| Compound | Space group | Method | Unscreened Drude plasma frequency ħω_p [eV] |
|---|---|---|---|
| SrLaPdSn2 | C2/m | ML-r²SCAN | 2.51 |
| YSnSeTe | R3m, No. 160 | ML-r²SCAN+rVV10 | 3.30 |
| RhCrZrAu | P4mm, No. 99 | ML-r²SCAN | 3.14 |
| Au3Ba2GeP4 | P-4m2, No. 115 | ML-r²SCAN | 3.69 |
| GaCoMoGe | F-43m, No. 216 | ML-r²SCAN | 3.95 |
| Mg2Ag6Zr | P4/mmm, No. 123 | ML-r²SCAN | 5.32 |
| Fe5Ga2VTa10 | Pmmm, No. 47 | ML-r²SCAN | 2.36 |
| ZnRh5Co4 | P4/mmm, No. 123 | ML-r²SCAN | 5.70 |
| Y2RuGe3Pd4 | P-4m2, No. 115 | ML-r²SCAN | 3.97 |
| Ti16Pt7Hf6 | Fm-3m, No. 225 | ML-r²SCAN | 1.77 |
| Sn12Ga2Mg12Ca9Ba2 | P21, No. 4 | ML-r²SCAN | 1.58 |
| AgCuDy2 | Fm-3m, No. 225 | ML-r²SCAN | 4.99 |
| Ta6Bi2N | P-3m1 | ML-r²SCAN | 3.28 |
| In5MoZr6 | P2/m, No. 10 | ML-r²SCAN | 2.44 |
| BaGaSn | P3m1 | ML-r²SCAN | 3.38 |
| Al5Au4La2 | Fmmm, No. 69 | ML-r²SCAN | 3.61 |
| Ge2CuO | P21/m, No. 11 | ML-r²SCAN | 3.81 |
| Mn4SiPRh4 | Im-3m | ML-r²SCAN | 3.09 |
| Pt2La3P4 | C2/m, No. 12 | ML-r²SCAN | 2.90 |
| Ba2TbReC6 | Fm-3m | ML-r²SCAN | 2.72 |
| Zn2ScLaSi2 | P3m1, No. 156 | ML-r²SCAN | 2.72 |
| Sc2ZnAl3 | P-6m2 | ML-r²SCAN | 4.51 |
| Hf3AcN4 | Imma, No. 74 | ML-r²SCAN | 4.45 |
| Hf7Cu16PtAu8 | P-3m1 | ML-r²SCAN | 3.14 |